Surrogate-model predictions

compound & theory & remark & result \\
\hline
orthorhombic Ga(001) with a cubic HfB$_{12}$(111) overlayer & ML-estimated r2SCAN+rVV10 & - & work per unit area to separate the interface into two free surfaces 2.41 J/m^2 \\
tetragonal ZrO$_2$(100) with an orthorhombic Y$_3$GaO$_6$(110) overlayer & ML-estimated r2SCAN+rVV10 & - & work per unit area to separate the interface into two free surfaces 2.12 J/m^2 \\
Fm-3m Au(110) on R-3m BaGeF6(01-12) & ML-estimated r2SCAN+rVV10 & this method failed a lab check: work of separation & work per unit area to separate the interface into two free surfaces 0.49 J/m^2 \\
hexagonal CuScO$_2$(10$\bar{1}$0) with an orthorhombic TaB(010) overlayer & ML-estimated r2SCAN+rVV10 & this method failed a lab check: work of separation & work per unit area to separate the interface into two free surfaces 2.83 J/m^2 \\
Im-3m Na(110) on P4/nmm LaOCl(001) & ML-estimated r2SCAN+rVV10 & this method failed a lab check: work of separation & work per unit area to separate the interface into two free surfaces 0.25 J/m^2 \\
orthorhombic CaTiO$_3$(001) with an orthorhombic ScSi(111) overlayer & ML-estimated r2SCAN+rVV10 & this method failed a lab check: work of separation & work per unit area to separate the interface into two free surfaces 1.55 J/m^2 \\
Cu(001) coating on β-gallia-structured Ga$_2$O$_3$(010) & ML-estimated r2SCAN+rVV10 & this method failed a lab check: a work of adhesion's change between two substrates & reversible work per unit area to separate the interface into two free surfaces 1.77 J/m^2 \\
tetragonal MgF$_2$(101) with an orthorhombic W$_2$C(010) overlayer & ML-estimated r2SCAN+rVV10 & this method failed a lab check: work of separation & work per unit area to separate the interface into two free surfaces 0.97 J/m^2 \\
tetragonal TaAs(001)/cubic Rb2PtCl6(100) junction & ML-estimated r2SCAN+rVV10 & this method failed a lab check: work of separation & work per unit area to separate the interface into two free surfaces 0.17 J/m^2 \\
hexagonal AlB$_2$(0001) with a hexagonal Ti$_3$Al(0001) overlayer & ML-estimated r2SCAN+rVV10 & - & work per unit area to separate the interface into two free surfaces 6.09 J/m^2 \\
trigonal Co$_2$AlSi$_2$(0001) with a rhombohedral PtCoO$_2$(01$\bar{1}$2) overlayer & ML-estimated r2SCAN+rVV10 & - & work per unit area to separate the interface into two free surfaces 2.34 J/m^2 \\
I41md TaAs(001) on F-43m ZnTe(110) & ML-estimated r2SCAN+rVV10 & this method failed a lab check: work of separation & work per unit area to separate the interface into two free surfaces 2 J/m^2 \\
R-3m KBiS2(10-14) on Fm-3m GeTe(100) & ML-estimated r2SCAN+rVV10 & - & work per unit area to separate the interface into two free surfaces 0.66 J/m^2 \\
Pca21 CoAsS(010) on F-43m LiZnP(110) & ML-estimated r2SCAN+rVV10 & - & work per unit area to separate the interface into two free surfaces 0.82 J/m^2 \\
Pnma NiSi(111) on Pm-3m RbHgF3(110) & ML-estimated r2SCAN+rVV10 & this method failed a lab check: work of separation & work per unit area to separate the interface into two free surfaces 2.08 J/m^2 \\
cubic Ca$_2$Ta$_2$O$_7$(100) with a hexagonal BaAg$_5$(11$\bar{2}$1) overlayer & ML-estimated r2SCAN+rVV10 & this method failed a lab check: work of separation & work per unit area to separate the interface into two free surfaces 1.42 J/m^2 \\
cubic YPtSb(100) with a cubic Au(100) overlayer & ML-estimated r2SCAN+rVV10 & this method failed a lab check: work of separation & work per unit area to separate the interface into two free surfaces 2.28 J/m^2 \\
Pt(001) coating on HfSi$_2$(101) & ML-estimated r2SCAN+rVV10 & this method has passed no lab check, and failed one on pairs that react & reversible work per unit area to separate the interface into two free surfaces 4.87 J/m^2 \\
Ni(001) coating on Ca-ended CaSnO$_3$(010) & ML-estimated r2SCAN+rVV10 & this method failed a lab check: a work of adhesion's change between two substrates & reversible work per unit area to separate the interface into two free surfaces 1.37 J/m^2 \\
hexagonal Hf$_3$Al$_3$C$_5$(0001) with a cubic ScRh$_3$(100) overlayer & ML-estimated r2SCAN+rVV10 & - & work per unit area to separate the interface into two free surfaces 4.74 J/m^2 \\
trigonal Ba$_3$MgNb$_2$O$_9$(10$\bar{1}$2) with a cubic SrS(100) overlayer & ML-estimated r2SCAN+rVV10 & - & work per unit area to separate the interface into two free surfaces 0.81 J/m^2 \\
hexagonal LiPd(10$\bar{1}$0) with a tetragonal In(001) overlayer & ML-estimated r2SCAN+rVV10 & - & work per unit area to separate the interface into two free surfaces 2.59 J/m^2 \\
hexagonal WC(10$\bar{1}$0) with a cubic YbHg(111) overlayer & ML-estimated r2SCAN+rVV10 & - & work per unit area to separate the interface into two free surfaces 2.27 J/m^2 \\
orthorhombic Pd$_3$B(001) with a tetragonal Hf$_5$Te$_4$(110) overlayer & ML-estimated r2SCAN+rVV10 & - & work per unit area to separate the interface into two free surfaces 2 J/m^2 \\
orthorhombic Hf$_3$AlN(021) with a hexagonal YSi$_2$(10$\bar{1}$0) overlayer & ML-estimated r2SCAN+rVV10 & - & work per unit area to separate the interface into two free surfaces 3.34 J/m^2 \\
cubic Th(100) with a cubic Mo$_3$Si(111) overlayer & ML-estimated r2SCAN+rVV10 & - & work per unit area to separate the interface into two free surfaces 3.55 J/m^2 \\
rhombohedral Sr$_3$V$_2$O$_8$(01$\bar{1}$2) with a hexagonal Hf(0001) overlayer & ML-estimated r2SCAN+rVV10 & this method failed a lab check: work of separation & work per unit area to separate the interface into two free surfaces 1.79 J/m^2 \\
cubic KF(100) with a cubic Si(110) overlayer & ML-estimated r2SCAN+rVV10 & - & work per unit area to separate the interface into two free surfaces 0.42 J/m^2 \\
P4/mmm CoPt(101) on P63/mmc PtSb(10-10) & ML-estimated r2SCAN+rVV10 & - & work per unit area to separate the interface into two free surfaces 1.94 J/m^2 \\
cubic Fe$_3$O$_4$(110) with a hexagonal TiB$_2$(10$\bar{1}$1) overlayer & ML-estimated r2SCAN+rVV10 & - & work per unit area to separate the interface into two free surfaces 3.46 J/m^2 \\
cubic BeSe(111)A with a hexagonal NdGa$_2$(0001) overlayer & ML-estimated r2SCAN+rVV10 & this method failed a lab check: work of separation & work per unit area to separate the interface into two free surfaces 1.9 J/m^2 \\
Au(001) coating on V-ended V$_2$AlC(0001) & ML-estimated r2SCAN+rVV10 & this method has passed no lab check, and failed one on pairs that react & reversible work per unit area to separate the interface into two free surfaces 4.11 J/m^2 \\